Al0.1875Ga0.8125As0.5625Sb0.4375/AlAsP (P fraction 0.5625) heterostructure (substrate: GaAs(110))
functional: ML-HSE06 + spin-orbit coupling
remark: this method failed a lab check
valence band discontinuity ΔEv (positive if higher in Al0.1875Ga0.8125As0.5625Sb0.4375): 1.32 eV

two-layer LuAgSb2Se6 slab
functional: ML-r2SCAN+rVV10
remark: this method failed a lab check
reversible work of separation per unit interface area: 0.329 J/m^2

Pd5In3 on top of BeTe(110)
functional: ML-r²SCAN
interfacial energy: 0.86 J/m^2

Nb2Se(100) on Al(111)
functional: ML-r2SCAN+rVV10
remark: this method failed a lab check
work of separation (WoS): 1.69 J/m^2

(100) Sc5Pb2Sb surface in Pbam
functional: ML-r2SCAN+rVV10
work function Φ: 3.12 eV

SrBiMnSe3 in P21/m, (100) surface, from the bulk band edges
functional: ML-HSE06
valence band maximum below the vacuum level: 4.83 eV

Hf32.4Pb1.4O66.2 glass
functional: ML-r2SCAN with HSE06's shift
remark: a learned potential made the glass; this method failed a lab check
estimated Tauc-plot optical bandgap: 5.03 eV

(101) Sr6AlMo2O8 surface in I4/mmm
functional: ML-r²SCAN
work function Φ: 2.43 eV

In0.5625Al0.1875Ga0.25As/InGaAs (In fraction 0.9375) heterostructure (substrate: InAs0.125P0.875(110))
functional: ML-HSE06 + spin-orbit coupling
remark: this method failed a lab check
conduction band discontinuity ΔEc (positive if higher in In0.9375Ga0.0625As): -0.24 eV

In0.625Ga0.375As0.8125P0.1875/In0.6875Ga0.3125P0.875Sb0.125 on InP(110)
functional: ML-HSE06 + spin-orbit coupling
remark: this method failed a lab check
conduction band discontinuity ΔEc (positive if higher in In0.6875Ga0.3125P0.875Sb0.125): 0.23 eV

CoTa2Cl12 in P-1
functional: ML-r2SCAN+U+rVV10 and HSE06
high-frequency dielectric constant: 3.61

Zn2PdO3 in P4_2/mmc
functional: ML-r2SCAN+U
formation energy per atom: -1.28 eV per atom